Predictions of a model fitted to DFT:

* tetragonal CoPt(001)/cubic InP(100) stack, fit 2: ML-r2SCAN+rVV10 (remark: this method failed a lab check) work of separation W_sep 3.20 J/m2
* Ta₅B₆ in Cmmm, (151) facet: ML-DFT-r2SCAN workfunction 4.40 eV
* film of fluorite CaF₂(111) on orthorhombic SrSnO₃(010): ML-r2SCAN+rVV10 with HSE06 band edges valence band lineup (film measured from the substrate) -2.83 eV
* LiTaWO₆ in R3: ML-DFT-HSE06 predicted band gap E_g 4.55 eV
* Na2Ni3Bi2Sb3S13 in P-3m1: ML-G0W0 with spin-orbit coupling predicted band gap E_g 0.61 eV
* La₀.₅Y₀.₅Sc₀.₇₅Lu₀.₂₅O₃/SrSn₀.₅Ge₀.₅O₃, strained to KTaO₃ (001): an ML model of a dielectric-dependent hybrid+SOC (remark: this method failed a lab check) conduction band lineup (second layer measured from the first layer) -3.44 eV
* Zn₄Co₂Pd₉Rh₆ in P2/m: ML-DFT-r2SCAN E_f -0.16 eV/atom
* monolayer WSi₂N₄/TiC(100) interface: ML-r2SCAN+rVV10 with HSE06 band edges (remark: this method failed a lab check) n-type Schottky barrier 1.39 eV
* CsNbOBr₄ in C2: ML-r2SCAN+rVV10 CBM effective mass 2.70 m0
* Ni₄Pd₃Cu in P4/mmm: ML-DFT-HSE06 predicted band gap E_g 0.00 eV
* Tm₂Co(CrO₄)₂(TeO₃)₂ in P-1: ML-r2SCAN and HSE06 ε_inf 4.22
* Si₀.₈₇₅Sn₀.₁₂₅/GaAs₀.₁₂₅P₀.₅Sb₀.₃₇₅, strained to Si₀.₂₈₁₂₅Ge₀.₇₁₈₇₅ (110): ML-HSE06+SOC (remark: this method failed a lab check) conduction band lineup (second layer measured from the first layer) 0.46 eV
* HoGdEr₂O₄ in R3c: ML-optB86b-vdW (remark: 4f levels left out) predicted band gap E_g 0.00 eV
* glassy hafnium aluminum bismuth boron oxide (Hf₀.₄₅Al₀.₂₅Bi₀.₂₄B₀.₀₆O₁.₇₂₅): ML-DFT-r2SCAN (remark: a learned potential made the glass) zero-frequency dielectric constant 17.9
* TaRh₃ contact to Si(100): ML-DFT-r2SCAN interfacial energy γ -0.60 J/m2
* In(101) on B-ended YB2(0001) (aluminium diboride structure): ML-r2SCAN+rVV10 (remark: this method failed a lab check) work of separation W_sep 2.55 J/m2